Output of a DFT surrogate for possibly hypothetical materials:

Calculations on a N antisite on the Al site in ordered In0.125Al0.875N (Cm) with ML-r2SCAN with HSE06 band edges (remark: further charges may be stable) yield a (+/0) level relative to the valence band maximum of 2.0 eV.
With ML-DFT (r2SCAN), we obtain for SiLuON glass (32.9 at.% Si, 4.5 at.% Lu, 42.6 at.% O and 20 at.% N) (remark: a learned potential made the glass) an estimated band gap (tail states included) of 3.5 eV.
Calculations on the GaPt6Zr (100) surface (P4/mmm) with ML-r2SCAN+rVV10 yield a surface energy γ of 2.4 J m-2.
With ML-r2SCAN+rVV10, we obtain for Cs2TlYBr6 (P21/c) a bulk modulus K of 18 GPa.
Calculations on C:H glass (15 at.% H, density 3.125 g/cm³) with ML-r2SCAN+rVV10 (remark: a learned potential made the glass) yield an elastic modulus (E) of 701 GPa.
Calculations on a neutral Sr vacancy in SrGaBi (Pnma) (Sr-rich) with ML-DFT (r2SCAN) yield a formation energy E_f of 2.5 eV.
Calculations on BaY2Si2O7F2 (P-1) with ML-DFT (r2SCAN) yield an estimated energy band gap of 5.9 eV.
Calculations on amorphous SiO2/HfO2 with an oxide layer of 75% Ag and 25% Tl with ML-DFT (r2SCAN) (remark: a learned potential made the glass; this method failed a lab check; the HfO2 is largely crystalline) yield a change in threshold voltage of -0.97 V.
With ML-DFT (r2SCAN), we obtain for the Au9Pd3Sr (100) surface (C2/m) a surface energy γ of 1.0 J m-2.
Calculations on a C dopant on a N site in ordered In0.5Ga0.5N (I-42d) with ML-hybrid DFT (HSE06) (remark: further charges may be stable) yield a (+/0) level relative to the valence band maximum of 0.3 eV.
Calculations on Mo5Na3O15Rb (P6mm) with ML-DFT (r2SCAN) yield an ωp of 3.4 eV.
With ML-r2SCAN+rVV10, we obtain for Al2CaP4Zn2 (C2/m) a modulus of elasticity in shear of 38 GPa.
Calculations on Ga4TaIn3 (I4/mmm) with ML-DFT (r2SCAN) yield a formation energy per atom of 0.1 eV per atom.
Calculations on CuO7Ta2Zn (P1) with ML-hybrid DFT (HSE06) yield an electronic contribution to the dielectric constant of 4.5.
Calculations on the CdIn2PdS4 (102) surface (I-42m) with ML-DFT (r2SCAN) yield an ionisation energy of 5.4 eV.
Calculations on Ge-Se-Te-Sb glass (29 at.% Se, 28 at.% Te and 6 at.% Sb, balance Ge) with ML-r2SCAN+rVV10 (remark: a learned potential made the glass) yield an energy of formation of 0.0 eV per atom.